Estimates, from a fitted model

Table. ML-estimated band-gap energy [eV].
cesium cobalt mercury chloride Cs2CoHgCl6: 2.88
NaDy2Ag3Te5: 1.13
GaP0.03V3.97S8: 0.28
K0.03Rb1.97TeS4 (C2/m): 2.17
Gd1.4Sc0.6Se3: 1.02
potassium rubidium palladium carbide K0.5Rb1.5PdC2: 2.72
Ge0.03TePb0.97: 0.30
cadmium calcium oxide Cd0.04Ca0.96O: 6.42